Machine-learning estimates, not calculations

At the ML-r2SCAN+rVV10 level, P6/mmm HfB2(0001) on R-3c LaAlO3(10-11) (remark: this method failed a lab check: work of separation) shows a W_sep of 1.95 J m⁻².

At the ML-r2SCAN+rVV10 level, tetragonal Hf3Ge2(100) deposited on Mn5Si3-type Ti5Si3(10-10) shows a W_sep of 3.62 J m⁻².

According to ML-r2SCAN+rVV10, orthorhombic Y3Ge5(010) deposited on Mn5Si3-type Ti5Si3(10-11) has a W_sep of 2.68 J m⁻².

According to ML-r2SCAN+rVV10, Pnma FeB(001) on Fm-3m Al(111) has a W_sep of 2.85 J m⁻².

At the ML-r2SCAN+rVV10 level, zircon-type CaCrO4(100) deposited on rhombohedral Ge4As2Te7(0001) shows a W_sep of 0.34 J m⁻².

At the ML-r2SCAN+rVV10 level, hexagonal Zr5Si3(10-10) deposited on cubic ScAl3(110) shows a W_sep of 3.25 J m⁻².

At the ML-r2SCAN+rVV10 level, orthorhombic Nb2B3(010) deposited on hexagonal Nb2AlC(0001) shows a W_sep of 4.58 J m⁻².

At the ML-r2SCAN+rVV10 level, L12 VRh3(100) deposited on hexagonal Tc(0001) shows a W_sep of 5.38 J m⁻².

According to ML-r2SCAN+rVV10, Fm-3m YH2(110) on Fm-3m Ag(111) has a W_sep of 1.66 J m⁻².

At the ML-r2SCAN+rVV10 level, tetragonal CuMnAs(100) deposited on cubic MgAu(100) shows a W_sep of 2 J m⁻².

According to ML-r2SCAN+rVV10, I-43d Cu15Si4(100) on I4/mmm Sr4As2O(001) (remark: this method failed a lab check: work of separation) has a W_sep of 1.36 J m⁻².

According to ML-r2SCAN+rVV10, P63/mmc Ti(10-10) on P-1 HfZrO4(110) [baddeleyite (110)] (remark: this method failed a lab check: work of separation) has a W_sep of 2.77 J m⁻².

At the ML-r2SCAN+rVV10 level, cubic MgAu(110) deposited on rhombohedral TlSbTe2(11-20) (remark: this method failed a lab check: work of separation) shows a W_sep of 0.82 J m⁻².

At the ML-r2SCAN+rVV10 level, Fd-3m HfMo2(100) on P63/mmc Ta2GaC(0001) shows a W_sep of 4.93 J m⁻².

According to ML-r2SCAN+rVV10, the HfO2(100) (polar orthorhombic hafnia structure)/Ba(110) interface (remark: this method failed a lab check: a work of adhesion's change between two substrates) has a W_sep of 1.3 J m⁻².

According to ML-r2SCAN+rVV10, cubic RuS2(100) deposited on cubic AlAs(110) has a W_sep of 1.17 J m⁻².

At the ML-r2SCAN+rVV10 level, cubic YP(100) deposited on hexagonal Zr5Al3C(10-10) shows a W_sep of 1.75 J m⁻².

At the ML-r2SCAN+rVV10 level, hexagonal WN(0001) deposited on rhombohedral CaPdF6(11-20) (remark: this method failed a lab check: work of separation) shows a W_sep of 3.24 J m⁻².

According to ML-r2SCAN+rVV10, I4/mmm Y2BiO2(103) on P63/mmc Be(0001) has a W_sep of 1.45 J m⁻².

At the ML-r2SCAN+rVV10 level, tetragonal Cr5B3(112) deposited on post-perovskite CaPtO3(010) (remark: this method failed a lab check: work of separation) shows a W_sep of 4.99 J m⁻².

According to ML-r2SCAN+rVV10, pyrochlore Bi2Ru2O7(110) deposited on A15 W(110) has a W_sep of 5 J m⁻².

According to ML-r2SCAN+rVV10, cubic TaN(100) deposited on orthorhombic KAuO2(001) (remark: this method failed a lab check: work of separation) has a W_sep of 0.27 J m⁻².

At the ML-r2SCAN+rVV10 level, rhombohedral Bi4Se3(0001) deposited on tetragonal Bi2O2Se(101) (remark: this method failed a lab check: work of separation) shows a W_sep of 0.35 J m⁻².

According to ML-r2SCAN+rVV10, tetragonal BaTiO3(110) deposited on tetragonal Si3Ge(110) [diamond structure (100)] has a W_sep of 1.47 J m⁻².

At the ML-r2SCAN+rVV10 level, the ScPO4(100) (zircon type)/Ru(0001) interface (remark: this method failed a lab check: a work of adhesion's change between two substrates) shows a W_sep of 0.85 J m⁻².

At the ML-r2SCAN+rVV10 level, hexagonal NbAu2(10-11) deposited on tetragonal Mo5Si3(100) shows a W_sep of 3.65 J m⁻².

According to ML-r2SCAN+rVV10, tetragonal W2B(001) deposited on face-centered cubic Pt(100) has a W_sep of 6.74 J m⁻².

At the ML-r2SCAN+rVV10 level, cubic TiW(110) [bcc (110)] deposited on cubic ScNiBi(110) (remark: this method failed a lab check: work of separation) shows a W_sep of 3.5 J m⁻².

According to ML-r2SCAN+rVV10, the LaScO3(010) (orthorhombic perovskite type)/Ce(111) interface (remark: this method failed a lab check: a work of adhesion's change between two substrates) has a W_sep of 2 J m⁻².

At the ML-r2SCAN+rVV10 level, cubic Laves phase MgCu2(111) deposited on B2 TbZn(100) shows a W_sep of 2.95 J m⁻².

According to ML-r2SCAN+rVV10, L12 NbRh3(100) deposited on hexagonal MgTe(11-20) (remark: this method failed a lab check: work of separation) has a W_sep of 2.18 J m⁻².

According to ML-r2SCAN+rVV10, CsCl-type TiTc(110) deposited on MAX-phase Ti2GaN(0001) has a W_sep of 5.02 J m⁻².